crystal & functional & Φ_Bn [eV] \\
\hline
Ti(0001) on a ZrO2(−111) (baddeleyite type) substrate & ML-r2SCAN+rVV10 with HSE06 band edges & 1.03 \\
TiAl(101) on an orthorhombic perovskite-structured LaGaO3(010) substrate & ML-r2SCAN+rVV10 with HSE06 band edges & 1.86 \\
Pd(111) on Al2SiO5(001) (andalusite structure) & ML-r2SCAN+rVV10 with HSE06 band edges & 4.19 \\
Au(111) on LaScO3(100) (orthorhombic perovskite structure) & ML-r2SCAN+rVV10 with HSE06 band edges & 3.16 \\
Zn(0001) on a fluorite-structured CdF2(111) substrate & ML-r2SCAN+rVV10 with HSE06 band edges & 0.28 \\
W(110) on ZrO2-ended BaZrO3(001) (cubic perovskite structure) & ML-r2SCAN+rVV10 with HSE06 band edges & 1.20 \\
Fe(110) on a ZrO2(001) (tetragonal zirconia type) substrate & ML-r2SCAN+rVV10 with HSE06 band edges & 1.29 \\
Nb(110) on Sr-ended SrSnO3(010) (orthorhombic perovskite structure) & ML-r2SCAN+rVV10 with HSE06 band edges & -0.23 \\
Cd(0001) on a wurtzite-structured AlN(11−20) substrate & ML-r2SCAN+rVV10 with HSE06 band edges & 2.71 \\
CuZn(110) on a rock salt-structured ScN(001) substrate & ML-r2SCAN+rVV10 with HSE06 band edges & -0.10 \\
Re(0001) on a monoclinic tungsten trioxide-structured WO3(001) substrate & ML-r2SCAN+rVV10 with HSE06 band edges & 0.21 \\
Cu(111) on a spinel-structured MgAl2O4(001) substrate & ML-r2SCAN+rVV10 with HSE06 band edges & 3.35 \\
Rh(111) on SnO(001) (litharge structure) & ML-r2SCAN+rVV10 with HSE06 band edges & -0.06 \\
Cu(111) on a fluorite-structured CeO2(110) substrate & ML-r2SCAN+rVV10 with HSE06 band edges & 0.94 \\
Cu(001) on a thortveitite-structured Y2Si2O7(110) substrate & ML-r2SCAN+rVV10 with HSE06 band edges & 2.38 \\
Cu3Au(111) on a SiO2(111) (α-cristobalite type) substrate & ML-r2SCAN+rVV10 with HSE06 band edges & 4.91 \\
Pb(111) on La2SiO5(−101) (X1 oxyorthosilicate structure) & ML-r2SCAN+rVV10 with HSE06 band edges & 2.78 \\
CoAl(110) on a Zr-terminated orthorhombic perovskite-structured CaZrO3(010) substrate & ML-r2SCAN+rVV10 with HSE06 band edges & 2.20 \\
Ni(001) on LaInO3(001) (orthorhombic perovskite structure) & ML-r2SCAN+rVV10 with HSE06 band edges & 1.45 \\
Pd(001) on Li2O(111) (antifluorite structure) & ML-r2SCAN+rVV10 with HSE06 band edges & 4.75 \\
Ni(001) on a SnO2-terminated cubic perovskite-structured BaSnO3(001) substrate & ML-r2SCAN+rVV10 with HSE06 band edges & 0.00 \\
Cu(111) on a ZrO2(−111) (baddeleyite type) substrate & ML-r2SCAN+rVV10 with HSE06 band edges & 1.55 \\
Cr(110) on Mg2SiO4(100) (olivine structure) & ML-r2SCAN+rVV10 with HSE06 band edges & 2.74 \\
TiN(001) on a sinoite-structured Si2N2O(110) substrate & ML-r2SCAN+rVV10 with HSE06 band edges & 3.67 \\